Properties predicted by machine learning (not simulated directly)

| Formula | Functional | Free energy of segregation to grain boundaries [eV] |
|---|---|---|
| W in Al at 550 K | ML-DFT (r2SCAN) | -0.36 |
| K impurity in Ti at T = 400 K | ML-DFT (r2SCAN) | -0.59 |
| In in Ag at 500 K | ML-DFT (r2SCAN) | -0.13 |
| Pd impurity in Au at T = 600 K | ML-DFT (r2SCAN) | -0.06 |
| Tl impurity in Cu at T = 400 K | ML-DFT (r2SCAN) | -0.77 |
| Ba impurity in Ru at T = 800 K | ML-DFT (r2SCAN) | -1.89 |
| Au impurity in Cu at T = 500 K | ML-DFT (r2SCAN) | -0.33 |
| Zr in Mo at 650 K | ML-DFT (r2SCAN) | -0.61 |
| F impurity in Al at T = 900 K | ML-DFT (r2SCAN) | -0.72 |
| Na impurity in Pd at T = 800 K | ML-DFT (r2SCAN) | -0.21 |
| Hf impurity in Cu at T = 650 K | ML-DFT (r2SCAN) | -0.84 |
| Te in Rh at 400 K | ML-DFT (r2SCAN) | -0.96 |
| V in Ir at 400 K | ML-DFT (r2SCAN) | -0.16 |
| C impurity in Pt at T = 600 K | ML-DFT (r2SCAN) | -0.35 |
| In impurity in Cu at T = 450 K | ML-DFT (r2SCAN) | -0.57 |
| N impurity in Ta at T = 450 K | ML-DFT (r2SCAN) | -1.34 |
| Ta in Pd at 650 K | ML-DFT (r2SCAN) | -0.04 |
| O in Ag at 900 K | ML-DFT (r2SCAN) | -0.32 |
| P in Rh at 400 K | ML-DFT (r2SCAN) | -1.52 |
| S impurity in Ni at T = 500 K | ML-DFT (r2SCAN) | -1.26 |
| Tl impurity in Co at T = 400 K | ML-DFT (r2SCAN) | -0.94 |
| O impurity in Al at T = 800 K | ML-DFT (r2SCAN) | -0.30 |
| Cd impurity in Mo at T = 600 K | ML-DFT (r2SCAN) | -1.01 |
| Cd impurity in Cu at T = 600 K | ML-DFT (r2SCAN) | -0.50 |